Predictions of a model fitted to DFT for materials that may not exist:

We ran ML-r2SCAN with HSE06 band edges on Fe_i in monoclinic Na3Fe4CrO9 (#15) (remark: further charges may be stable) and found that its transition level above valence band (+1/0) is 2.58 eV.

When amorphous Ga21Si7Te72 is calculated with ML-r2SCAN+D3 (remark: a learned potential made the glass), the formation energy is -0.11 eV/atom.

When the In0.5625Al0.4375As0.9375Sb0.0625/Si1−xGex (x = 0.375) interface on a (001) GaAs substrate is calculated with ML-HSE06 with spin–orbit coupling (remark: this method failed a lab check), the hole barrier from the first layer into the second is -0.04 eV.

We ran ML-hybrid DFT (HSE06) on triclinic Sr2(BO3)(OH)·H2O (#1) and found that its predicted band gap is 5.73 eV.

When a dilute Ca solute in hexagonal Mg (#194) is calculated with ML-DFT (r2SCAN), the heat of solution from its element is 0.21 eV.

When NiAl(110) on LiGaO2(010) (β-NaFeO2 structure) is calculated with ML-r2SCAN+rVV10 with HSE06 band edges, the electron barrier is 1.28 eV.

When Al vacancy hopping in orthorhombic Sc2AlN3 (#44) (ion charge: 2, path: the easiest) is calculated with ML-HSE06 on a learned potential's paths, the migration barrier is 2.54 eV.

When cubic Ti3As3Te (#217) is calculated with ML-DFT (r2SCAN), the energy of formation is -0.85 eV per atom.

We ran ML-HSE06 with spin–orbit coupling on the In0.25Al0.25Ga0.5As/GaAs1−xPx (x = 0.1875) interface on a (110) ZnSe substrate (remark: this method failed a lab check) and found that its electron barrier from the first layer into the second is -0.01 eV.

When the (111) face of cubic La2Mn6Ag (#225) is calculated with ML-RPBE, the adsorption energy of O by RPBE is -2.07 eV.

We ran ML-HSE06 with spin–orbit coupling on InP/Zn0.0625Cd0.9375S0.625Se0.375 on AlAs0.55Sb0.45(001) (remark: this method failed a lab check) and found that its electron barrier from the first layer into the second is -0.24 eV.

We ran ML-DFT (r2SCAN) on rhombohedral TaMo2C2 (#166) and found that its bulk modulus is 295 GPa.

We ran ML-r2SCAN+U+rVV10 on hexagonal FeAl2Rh3O9 (#194) and found that its hole mass is 4.9 m_e.

When In0.75Ga0.25As0.375P0.625/In0.1875Al0.8125As0.375Sb0.625 on GaSb(001) is calculated with ML-HSE06 with spin–orbit coupling (remark: this method failed a lab check), the hole barrier from the first layer into the second is -0.14 eV.

When Zr(10-10)/monolayer Bi2Te3 is calculated with ML-r2SCAN+rVV10 with HSE06 band edges (remark: this method failed a lab check), the electron barrier is -0.54 eV.

We ran ML-r2SCAN+rVV10 with HSE06 band edges on hexagonal Ti(10-11) on a hexagonal CdS(10-10) substrate (remark: this method failed a lab check) and found that its electron barrier is 0.10 eV.